# Approximate values from a learned model for known or invented materials (not simulated directly)

With ML-r²SCAN, we obtain for germanium dissolved at low concentration in iridium (Fm-3m, no. 225) a dissolution energy from the elemental solute of 0.46 eV.
With ML-r2SCAN+rVV10, we obtain for BaCa2MnSe4 (Imma) a compression modulus of 51.4 GPa.
With ML-r²SCAN, we obtain for the (100) HfGe2MoAu2O10 surface (P1, no. 1) (from the bulk band edges) an ionisation energy of 6.27 eV.
Calculations on melt-quenched amorphous TiYSiON (19.8 at.% Ti, 9.2 at.% Y, 7.7 at.% Si, 52.6 at.% O and 10.8 at.% N) with ML-r2SCAN+rVV10 (remark: a learned potential made the glass) yield an E of 123 GPa.
With ML-r2SCAN, quasi-harmonic to first order, we obtain for Lu2SeAl (P4/mmm) an average linear CTE at 300 K (r2SCAN) of 11.8 ×10⁻⁶ K⁻¹.
Calculations on a substitutional Ge impurity at the As site in CaSiAs2 (I-42d, no. 122) (defect formation energy minimized over growth conditions) with ML-r2SCAN with HSE06 band edges (remark: further charges may be stable) yield a formation energy for EF in the middle of the band gap of 0.99 eV.
Calculations on a substitutional Zn impurity at the La site in BaLa2O4 (Fd-3m, no. 227) with ML-HSE (remark: further charges may be stable) yield an ε(-1/0) − Ev of 0.98 eV.
With ML-r2SCAN+rVV10, we obtain for AgGaHfS4 (Imma, no. 74) a compression modulus of 82 GPa.
Calculations on a substitutional Al impurity at the Zr site in CaZrV2O8 (I-4m2, no. 119) (defect formation energy minimized over growth conditions) with ML-r2SCAN with HSE06 band edges (remark: further charges may be stable) yield a formation energy for EF in the middle of the band gap of 2.90 eV.
With ML-r²SCAN, we obtain for Ti3TaAl2 (P4/mmm, no. 123) a compression modulus of 130 GPa.
With ML-HSE06 with spin–orbit coupling, we obtain for the Hg0.0625Zn0.9375S0.1875Te0.8125/Al0.3125Ga0.6875As0.4375Sb0.5625 heterojunction, (001) orientation, at the in-plane lattice constant of AlAs0.25Sb0.75 (remark: this method failed a lab check) a valence band offset ΔEv (positive if lower in Al0.3125Ga0.6875As0.4375Sb0.5625) of -0.48 eV.
Calculations on Y2GaBi (Cmcm) with ML-r²SCAN yield a mean linear CTE at 300 K of 11.9 ×10⁻⁶ K⁻¹.
With an ML model of a dielectric-dependent hybrid with spin–orbit coupling, we obtain for the β-(Al0.25Ga0.75)2O3/β-AlIn0.5Ga0.5O3 heterojunction, (−201) orientation, at the in-plane lattice constant of β-Ga2O3 (remark: this method failed a lab check) a conduction band offset ΔEc (positive if lower in β-Al0.5Ga1.5O3) of -0.04 eV.
With ML-r²SCAN, we obtain for CaBa2P2 (P63/mmc) (remark: without LO-TO splitting) a highest optical phonon frequency at Γ of 275 cm^-1.
With ML-r²SCAN, we obtain for Cs3AsO3 (I-43m, no. 217) (remark: without LO-TO splitting) a highest optical phonon frequency at Γ of 690 cm^-1.
Calculations on melt-quenched amorphous tin lanthanum germanium oxide (La/(Sn+La+Ge) = 0.26, Ge/(Sn+La+Ge) = 0.13) with ML-r2SCAN with HSE06's shift (remark: a learned potential made the glass; this method failed a lab check) yield a predicted optical band gap (Tauc) of 3.18 eV.
With ML-r²SCAN, we obtain for Sr2YCo (I4/mmm) a predicted bandgap of 0.00 eV.
Calculations on a Pt(111) contact to MgAl2O4(110) with ML-r2SCAN+rVV10 with HSE06 band edges (remark: this method failed a lab check) yield an n-type Schottky barrier height of 3.98 eV.
Calculations on amorphous Al45Mg36Ge19 oxide with ML-r2SCAN+rVV10 (remark: a learned potential made the glass) yield an E of 123 GPa.
Calculations on ullmannite-type NiSbSe with ML-r2SCAN+rVV10 yield a shear modulus of 55 GPa.
Calculations on melt-quenched amorphous silicon aluminum magnesium oxide (Si0.78Al0.16Mg0.06O1.86) with an ML model of a learned potential yield a mass per unit volume of 2.27 g/cm³.
Calculations on a substitutional Cu impurity at the Zn site in Zn3As2Se6 (I-43m, no. 217) with an ML model of the study of a defect (r2SCAN+rVV10, against HSE06's band edges, with one trapped carrier's self-interaction removed) (remark: further charges may be stable) yield a ΔEf of the defect at midgap under optimal growth conditions for its formation of 0.08 eV.
With ML-r2SCAN+rVV10, we obtain for melt-quenched amorphous zirconium zinc tantalum hafnium oxide (Zn/(Zr+Zn+Ta+Hf) = 0.28, Ta/(Zr+Zn+Ta+Hf) = 0.23, Hf/(Zr+Zn+Ta+Hf) = 0.18) (remark: a learned potential made the glass) an E of 118 GPa.
With ML-r²SCAN, we obtain for melt-quenched amorphous aluminum silicon lanthanum oxide (Si/(Al+Si+La) = 0.17, La/(Al+Si+La) = 0.11) (remark: a learned potential made the glass) a form. energy of -3.17 eV per atom.